Rough figures, taken from calculations and perturbed at random.

Q: What is the approximate DFT-HSE06 trap depth E_c − E_t (-2/-1) for a nearest-neighbor Si_Al–Va_Al pair in α-Al2O3 (remark: Si_Al–v_Al can rearrange into a lower defect)? A: 6.3 eV.
In this work, the trap depth E_c − E_t (-1/0) for a nearest-neighbor B_C–B_C pair in beta-SiC at the approximate DFT-HSE06 level is 0.87 eV.
In the approximate DFT-HSE06 description of a nearest-neighbor Nb_Zr–H_i pair in monoclinic ZrO2 (P21/c, No. 14), the trap depth E_c − E_t (+1/+2) is about 1.6 eV.
Density functional theory with approximate DFT-HSE06 puts the trap depth E_c − E_t (-1/0) for a nearest-neighbor In_Zn–Va_Zn pair in sphalerite ZnSe at 2.80 eV.
Turning to a Pd_Si center in diamond cubic Si (Fd-3m, No. 227), the approximate DFT-HSE06 trap depth E_c − E_t (0/+1) amounts to 0.92 eV.
Modelling N on O's site next to Si on Hf's site in HfO2 (Pca21) with approximate DFT-HSE06, one finds that the trap depth E_c − E_t (+1/+3) is 3.72 eV.
Checked the approximate DFT-HSE06 trap depth E_c − E_t (+4/+6) for a nearest-neighbor C_O–Mg_Zr pair in baddeleyite (ZrO2) (remark: the host may rearrange around C_O–Mg_Zr(+6); C_O–Mg_Zr(+6) may not be converged) and got 5.1 eV.
Using approximate DFT-HSE06, we find that the trap depth E_c − E_t (0/+1) for a nearest-neighbor Al_C–Be_C pair in C (Fd-3m, No. 227) is about 4.9 eV.
The trap depth E_c − E_t (-1/0) for a nearest-neighbor As_Si–C_i pair in diamond cubic Si (Fd-3m, No. 227), according to approximate DFT-HSE06, is about 0.14 eV.
At the approximate DFT-HSE06 level, the trap depth E_c − E_t (+1/+2) for Bi on Si's site next to interstitial C in diamond cubic Si (Fd-3m) (remark: at or just beyond a band edge in HSE06) is 0.95 eV.
Based on approximate DFT-HSE06, the trap depth E_c − E_t (-1/+1) for a nearest-neighbor Nb_Zr–Sr_Zr pair in monoclinic ZrO2 (P21/c, No. 14) (remark: the host may rearrange around Nb_Zr–Sr_Zr(+1)) is estimated at 4.1 eV.
With approximate DFT-HSE06, the trap depth E_c − E_t (+1/+2) for a nearest-neighbor Mg_Zr–Ta_Zr pair in m-ZrO2 (remark: the host may rearrange around Mg_Zr–Ta_Zr(+2); the host may rearrange around Mg_Zr–Ta_Zr(+1)) is 4.99 eV.
